# A fitted model's guesses for possibly hypothetical materials

Calculations on cubic Fe$_8$Ni$_8$Ge$_3$Ir in I$\bar{4}$3m with ML-r²SCAN yield a reflectivity for light of wavelength 450 nm of 54.6 %.